Learned estimates of DFT results for materials that may not exist.

## Mg3Zr2In3Cu8Ni8 in P3m1
ML-r2SCAN results
interband ε2 (1.25 eV): 29.2

## Al7In4Ni7PtS in P4mm
ML-r2SCAN results
interband ε2 (1.25 eV): 21.5